Estimates, from a fitted model

For each compound: ML-estimated elastic constant C11 [GPa]; ML-estimated volume per atom [Å³ per atom]; ML-estimated shear modulus μ [gigapascals]; ML-estimated melting point [K]
Er₀.₆Y₀.₄ is 79, 31.5, 26.0, 1600
F₂ is 6.3, 15.15, 3.52, 78
CGe₂ is 260, 14.89, 104, 1400
AlSb2In6P5 is 98, 26.9, 30.3, 1100
BI is 30.1, 27.4, 12.1, 700
Bi12CeRu4 is 121, 26.1, 31.0, 1000
Fe0.1Ba0.9BrF is 65, 24.7, 17.8, 1100
Fe₀.₉₄Ni₀.₀₆ is 208, 11.84, 72, 1600
LiBrO₃ is 67, 13.27, 19.4, 570
Zr2Ga4NiGe2 is 195, 16.65, 63, 1300
YPtZn is 153, 19.45, 34.1, 1600
V₁.₅Mo₃.₅B₂Si is 478, 11.99, 168, 2500
Ca(HS)₂ is 48.0, 18.38, 11.6, 850
Se₀.₉₅S₀.₀₅ is 18.8, 27.6, 9.3, 470
TaTe is 82, 23.8, 28.8, 1900